ML estimates for known or invented materials.

ML-HSE06 hybrid DFT run on UO₂Cl [Cmcm] finished: predicted band-gap energy = 3.09 eV
ML-r²SCAN+U run on Sc₂Si₄O₁₁ [C222₁] finished: effective mass of a hole (m*h) = 5.3 mₑ
ML-r²SCAN with HSE06 band edges run on Ba5Nb3S12F [P63/m], S on F's site (remark: further charges may be stable) finished: (1+/0) thermodynamic transition level above the valence band edge = 0.96 eV
ML-HSE06, on the structure from r²SCANh run on TmSc₂In₂₁P₂₄ [P1] finished: ion-clamped dielectric constant from the HSE06 hybrid functional = 8.8